Compound & Symmetry & Method & Energy separation to the next conduction band [eV] \\
\hline
InS (indium(II) sulfide) & No. 160 & ML-r2SCAN+rVV10 & 1.54 \\
Cs$_{2}$TiP$_{2}$ (cesium titanium phosphide) & No. 72 & ML-r2SCAN+rVV10 & 0.15 \\
CaZn$_{2}$F$_{6}$ (calcium zinc fluoride) & No. 162 & ML-r2SCAN & 3.03 \\
NbGeBr$_{3}$ & No. 71 & ML-r2SCAN+rVV10 & 0.49 \\
SrCaPb$_{2}$Br$_{8}$ (strontium calcium lead bromide) & No. 10 & ML-r2SCAN+rVV10 & 0.30 \\
SrCaAsI & No. 160 & ML-r2SCAN+rVV10 & 1.63 \\
C$_{6}$H$_{17}$BClO & No. 4 & ML-r2SCAN+rVV10 & 0.21 \\
Al$_{9}$Si$_{2}$O$_{16}$(LaO$_{3}$) & No. 8 & ML-r2SCAN & 0.21 \\